None of the values below was calculated or measured; each is a machine-learned estimate of what the named method would yield. Some random noise has been added.

For the association energy for neutral pair from neutral constituents (positive means attraction) of the fluorine-copper pair (F_i–Cu_i) in Si, ML-hybrid DFT (HSE06) yields 0.7 eV.
The ML-hybrid DFT (HSE06) incremental interstitial binding energy for one lithium atom in an interstitial position trapped by the Zn2V complex in diamond-cubic germanium (Fd-3m, no. 227) (remark: all defects neutral) is about 1.6 eV.
Entry for a pair made of Cr at the Si position and P at the Ge position in zinc-blende Si0.5Ge0.5 (compositionally ordered alloy): ML-hybrid DFT (HSE06) binding energy of the complex (energy cost of separating the pair) for neutral pair from neutral constituents = about 1.8 eV.
The ML-hybrid DFT (HSE06) prediction for the binding energy (neutral pair from neutral constituents, energy released on pairing) of the Bᵢ-Cd_Ge associate in zincblende Si₀.₅Ge₀.₅ (ordered mixed crystal) is about 1.88 eV.
ML-hybrid DFT (HSE06) puts the binding energy (positive if they attract) (between neutral defects) for a nearest-neighbor Cl_Ge–Zn_i pair in germanium at 3.04 eV.
The ML-hybrid DFT (HSE06) functional places the binding energy (positive if they attract) (between neutral defects) for Mo on Si's site next to interstitial C in diamond cubic Si (Fd-3m) at 2.56 eV.
The table lists the ML-hybrid DFT (HSE06) E_b for neutral defects (positive means attraction) for the Ag(Ge)–B(i) complex in diamond-cubic germanium (Fd-3m) as 3.08 eV.
Entry for a defect pair of a substitutional Ge atom and a Ti interstitial defect in diamond cubic Si: ML-hybrid DFT (HSE06) binding energy (positive if they attract) (between neutral defects) = 0.2 eV.
Estimated pairing energy (neutral pair from neutral constituents, isolated defects minus complex) for Mn on Ge's site next to interstitial Cr in diamond-cubic Ge (Fd-3m) (ML-hybrid DFT (HSE06)): 2.8 eV.
In this work, the capture energy (drop in energy on adding one neutral interstitial to the neutral cluster) for a vacancy whose nearest neighbours include three N in Si-I after capturing the Zr_i defect at the ML-hybrid DFT (HSE06) level is about 3.05 eV.
Note that the ML-hybrid DFT (HSE06) binding energy Eb (neutral defects, > 0 is attractive) for the sulfur-chromium pair (SGe–CrGe) in diamond-cubic Ge is 2.5 eV.
Our ML-hybrid DFT (HSE06) estimate of the stepwise interstitial binding energy for a single silver interstitial added to the B4V cluster in germanium (remark: all defects neutral) is about 3.4 eV.
The binding energy (positive if they attract) (between neutral defects) that ML-hybrid DFT (HSE06) assigns to the Sc_i–Zn_Ge complex in zincblende SiGe (ordered mixed crystal) is 2.17 eV.
Estimated binding energy of the complex (neutral pair from neutral constituents, positive means attraction) for a Cl–Hf defect pair (Clᵢ–Hf(Ge)) in diamond-cubic Ge (ML-hybrid DFT (HSE06)): 1.2 eV.
